Machine-learning estimates, not calculations

Crystal, Space group, System, Method, Remark, Result
HfZrO4, Pc, "Mg on Hf's site next to Mg on Zr's site, an ordered alloy", surrogate HSE06, -, pair binding energy at total charge -4 -0.52 eV
alpha-quartz SiO2, -, Y atom occupying a Si site beside P on the O site, ML-estimated HSE06, -, binding energy associated with P_O(+1) + Y_Si(+1) → P_O–Y_Si(+2) 4.88 eV
ZrO2, P42/nmc, "interstitial Mn atom, q = 0, tetragonal", ML-estimated r2SCAN, -, migration barrier 1.52 eV
GaSb-I, -, Mg on the Ga sublattice next to a single Ga atom replacing Sb, ML-estimated HSE06, shallow levels aren't counted, energy of the -1/-2 transition below the conduction band bottom 0.2 eV
quartz-type GeO2, -, "Fe atom at an interstitial site, q = +1", estimated r2SCAN, -, migration barrier 0.21 eV
wurtzite GaN, P63mc, B_Ga-Mo_Ga pair, ML-predicted HSE06, -, binding energy evaluated at mid-gap 0.26 eV
wurtzite BeO, -, Cr_i-N_i pair, ML-predicted HSE06, -, binding energy (positive if they attract) (Cr_i(+1) + N_i(-1) → Cr_i–N_i(0)) 2.32 eV
rutile SnO2, -, Cd at a Sn site beside substitutional C on the O sublattice, estimated HSE06, shallow levels aren't counted, energy of the +5/+4 transition below the conduction band bottom 2.34 eV